Estimated by a model fitted to DFT

A vacancy of O next to interstitial Cu in monoclinic HfO2 in P21/c was studied in estimated HSE06 hybrid DFT, where its binding energy Eb (neutral pair from neutral constituents, positive = bound) equals 1.71 eV.
Within estimated HSE06 hybrid DFT, a Nb-on-Si substitution neighboring an interstitial Cl atom in 4H-SiC in P6_3mc, No. 186 (remark: shallow levels aren't counted) is found to have a (+1/0) donor level above the valence band of 1.92 eV.
Si on O's site next to Ti on Al's site in α-Al2O3 in R-3c was studied in estimated HSE06 hybrid DFT, where its binding energy Eb (Si_O′′ + Ti_Al× -> (Si_O-Ti_Al)′′, positive = bound) equals 0.91 eV.